Values estimated by a neural network for real and hypothetical materials.

Cs₂F₉Fe₂Mo (Cmce), 300 K
functional: ML-r2SCAN+U
monoisotopic lattice thermal conductivity: 1.16 W/m·K

NbO₄S₃Sm₃ (Pbam), 300 K
functional: ML-r2SCAN
monoisotopic lattice thermal conductivity: 3.4 W/m·K

Al₂CdGeP₄ (I-42m), temperature: 300
functional: ML-r2SCAN
κL (avg., isotopically pure, 300 K, r2SCAN-BTE): 23.4 W/m·K

LaPb₅RbS₄Te₄Zn (I-4), 300 K
functional: ML-r2SCAN+rVV10
monoisotopic lattice thermal conductivity: 0.51 W/m·K

Ca2SnS4 (Pnma)
functional: ML-r2SCAN
κL (avg., isotopically pure, 300 K, r2SCAN-BTE): 3.5 W/m·K

Ba3CaSb2O9 (P-3m1), at 300 K
functional: ML-r2SCAN
monoisotopic lattice thermal conductivity: 3.8 W/m·K

BiTe₂Y (I-42d), 300 K
functional: ML-r2SCAN+rVV10
monoisotopic lattice thermal conductivity: 0.76 W/m·K

O₅P₂ (Pnma), 300 K
functional: ML-r2SCAN
monoisotopic lattice thermal conductivity: 8.1 W/m·K

AlCu₃Mg₁₁O₂S₁₂ (C2/m)
functional: ML-r2SCAN
κL (avg., isotopically pure, 300 K, r2SCAN-BTE): 1.99 W/m·K

CaMg2Be3P4 (P2/c), temperature: 300
functional: ML-r2SCAN
κL (avg., isotopically pure, 300 K, r2SCAN-BTE): 4.8 W/m·K

Fe₄Ni₂S₃Se₇Sn (I-42m), 300 K
functional: ML-r2SCAN
monoisotopic lattice thermal conductivity: 5.1 W/m·K

Ga₆GdO₃₆Y₁₇ (P1), temperature: 300
functional: ML-r2SCAN
κL (avg., isotopically pure, 300 K, r2SCAN-BTE): 7.7 W/m·K

B₇N₅O₃ (P-6m2)
functional: ML-r2SCAN
κL (avg., isotopically pure, 300 K, r2SCAN-BTE): 87 W/m·K

Cd₂HfMn₄O₁₄Te (R3), 300 K
functional: ML-r2SCAN+U
monoisotopic lattice thermal conductivity: 4.8 W/m·K

YCu3Te3 (Pnnm), at 300 K
functional: ML-r2SCAN
monoisotopic lattice thermal conductivity: 0.86 W/m·K

BaO₆Ru₂ (P2₁2₁2₁), 300 K
functional: ML-r2SCAN
monoisotopic lattice thermal conductivity: 4.1 W/m·K